Estimates, from a fitted model

Columns: ML-estimated linear thermal expansion coefficient [ppm/°C]; ML-estimated volume per atom V₀ [Å³]; ML-estimated Young's modulus [GPa]; ML-estimated hardness [gigapascals]; ML-estimated melting point T_m [K]
NbSc2Hf2YbO11, 6.2 11.94 222 11.1 2300
AlGe3F15, 20 13.80 34.3 2.84 480
CdCl0.02F1.98, 19 13.13 85 1.46 1300
Mg3ZrP2Pb3O14, 9 13.40 106 5.01 1400
Ga0.623Al0.267B2, 10 9.12 252 15.1 1400
GaCsSiO4, 12 16.71 67 6.0 1500
Ti0.71Mg0.29O2, 8 11.13 219 8.4 1900
AsO3, 10 12.95 105 5.9 880
ZnTiN2, 6.0 11.85 174 10.5 1800
K3Sb2NbO9, 18 15.05 99 3.50 1500
VNaH2O4, 22 11.23 48.1 2.36 710
HgO0.7Te0.3, 13 20.6 40.5 0.87 920
Ca4YSi3Bi3O16, 9 13.69 111 5.6 1600
MoBi2CuMnO8, 9 14.16 76 3.75 1200
Nb6AlC4Pb, 8 13.99 270 3.78 2300
CrRbBrO3, 33 21.4 18.7 1.53 670
AlS, 12 20.9 53 2.46 1400
CS2N0.97O0.03F5 (No. 2), 35 15.46 10.6 1.05 250
Zn0.98Cu0.02, 27 15.08 109 0.96 700
AgPrP2, 13 20.2 121 3.74 1500
Zr3Mg3Ta2Si10, 10 16.55 222 8.7 1800
Bi2Si2O7, 8 13.88 107 6.5 1300
Co2TlN, 13 13.92 111 4.72 1200
ErSr4B3O10, 10 13.47 102 5.8 1800
Cd2Si, 16 21.9 83 3.05 850
K4AuO11Cl3, 44 16.98 24.1 1.19 610
GaNdGe, 14 21.7 121 3.49 1500
V0.8Ge0.2 (No. 229), 9 13.65 200 7.8 2000
Sb0.01Bi0.99, 13 35.1 35.1 0.148 530
SmHCO3 (No. 190), 14 11.54 86 4.32 1100
Ti0.87Nb0.13, 9 17.57 101 2.42 1700
MoPb3Fe2O9, 10 13.93 80 3.48 1200